README: all listed values are machine-learned estimates of what the stated method would give and should not be cited as calculations or measurements. Some random noise has been added.

System: substitutional indium on the Si site at the boundary between Si(111) and a film of ZrGe (remark: an idealized interface); functional: ML-estimated r²SCAN; dopant segregation energy: -1.4 eV.
The table lists the ML-estimated HSE pairing energy (neutral pair from neutral constituents, energy released on pairing) for the S_O–N_i complex in hexagonal La2O3 (P-3m1, trigonal) as 0.1 eV.
The ML-estimated HSE functional places the binding energy of the complex (> 0 is attractive) for neutral defects for the Ba-Bi pair (Ba_Ge–Bi_O) in quartz-type GeO2 at 5.5 eV.
Estimated segregation energy (minimum dopant energy over interface sites minus its energy within the semiconductor) for indium on the Si sublattice at the buried interface of Be (hcp)-covered Si(110) (remark: an idealized interface) (ML-estimated r²SCAN): -1.5 eV.
Property: dopant segregation energy (positive if the dopant prefers the semiconductor interior to every interface site); system: phosphorus occupying one Si site at the interface that SiGe(110) forms with Ni (remark: an idealized interface); ML-estimated r²SCAN value: -1.1 eV.
Within ML-estimated r²SCAN, the relaxed work of separation for Sb(0001) bonded to LaGaO3(120) with chlorine at a coverage of 1.80 ML in between (remark: not checked against measurements) comes to 0.3 J/m2.
